Estimated by a model fitted to DFT

BN [F-43m], (C$_{B}$–Si$_{B}$) defect complex
functional: ML-estimated HSE06
pair binding energy (neutral defects, positive if bound): 2.17 eV

β-Si$_{3}$N$_{4}$, (Na$_{Si}$–N$_{i}$) defect complex
functional: ML-estimated HSE06
remark: shallow levels aren't counted
(−/0) charge transition level above the VBM: 1.91 eV

wurtzite AlN [P63mc], interstitial N next to interstitial Na
functional: ML-HSE06
pair binding energy (N$_{i}^{3-}$ + Na$_{i}^{+}$ ⇌ (N$_{i}$-Na$_{i}$)$^{2-}$, positive if bound): 2.43 eV

bixbyite In$_{2}$O$_{3}$, (Sr$_{In}$–Mn$_{i}$) defect complex
functional: ML-estimated HSE06
remark: shallow levels aren't counted
(0/+) charge transition level above the VBM: 2.4 eV

2H-MoS2 [P63/mmc], O on S's site next to interstitial Fe
functional: surrogate HSE06
pair binding energy (E$_{F}$ at the VBM, positive if bound): 0.11 eV

antiferrodistortive SrTiO$_{3}$, (N$_{O}$–Cl$_{i}$) defect complex
functional: surrogate HSE06
remark: shallow levels aren't counted
(5+/6+) charge transition level above the VBM: 1.08 eV

wurtzite GaN [P6$_{3}$mc], (Ga$_{N}$–Vac$_{Ga}$) defect complex
functional: ML-estimated HSE06
remark: shallow levels aren't counted
(+/3+) charge transition level above the VBM: 1.27 eV

diamond-cubic Ge [Fd-3m], K on Ge's site next to S on Ge's site
functional: ML-HSE06
remark: shallow levels aren't counted
(0/+) charge transition level above the VBM: 0.19 eV